{"compound": "SrSnSi3O9", "space_group": "P-6c2", "method": "ML-r2SCAN", "clamped-ion polarisability [Å³ per formula unit]": 16.1}
{"compound": "monoclinic C7H10N2O5", "space_group": "No. 15", "method": "ML-r2SCAN", "clamped-ion polarisability [Å³ per formula unit]": 17.6}